Every entry in this file is a machine-learned estimate of what the listed functional would return, not a calculated or measured result. Some random noise has been added.

In the ML-estimated HSE06 description of interstitial B held at the dopant-decorated vacancy ZnV in germanium (remark: all defects neutral), the stepwise interstitial binding energy is 4.8 eV.
Next is Mn substituting for Ge and the Nb_i defect on neighbouring sites in germanium, where ML-estimated HSE06 puts the complex binding energy (sum of the two neutral formation energies minus that of the neutral pair) at 2.52 eV.
With exchange and correlation described by ML-estimated HSE06, the neutral complex binding energy for the Zr-on-Si substitution adjacent to the Ba-on-Ge substitution in SiGe, ordered as zinc blende (the real alloy is random) is about 2.6 eV.
System: a pair of adjacent defects in SiGe, ordered as zinc blende (the real alloy is random) comprising substitutional Fe on the Si site and Sr occupying one Si site; functional: ML-estimated HSE06; neutral complex binding energy: 0.7 eV.
Modelling Al at a site normally held by Si directly beside the Li_Si substitutional defect in SiGe (F-43m) with ML-estimated HSE06, one finds that the neutral binding energy (referenced to the two isolated neutral defects, positive if pairing is favoured) is 0.57 eV.
Question: For the 1NN complex of Mn at a site normally held by Si with an interstitial Zn atom in Si, what is the binding energy (drop in energy from two distant neutral defects to one neutral pair) in ML-estimated HSE06? Answer: 2.26 eV.
Evaluating the binding energy (cost of moving the two defects far apart, all species neutral) for a complex of the B_i defect and Zn occupying one Ge site at nearest-neighbour separation in germanium with ML-estimated HSE06 gives 1.8 eV.
According to ML-estimated HSE06, the association energy (energy released on pairing, with all species neutral) for one Al atom in place of a host Ge atom adjacent to substitutional Al in germanium equals about -0.1 eV.
Going by ML-estimated HSE06, the pair binding strength (energy by which the neutral pair lies below its separate neutral constituents) for SiGe (F-43m) containing one Be atom in place of a host Ge atom and Sn on the Ge sublattice as nearest neighbours should be about 0.3 eV.
